Surrogate-model predictions

* zinc-blende GaAs in F-43m, La substituting for Ga and H at an interstitial site on neighbouring sites: surrogate HSE06 (remark: shallow levels aren't counted) E(+1/-1) − E_VBM 0.94 eV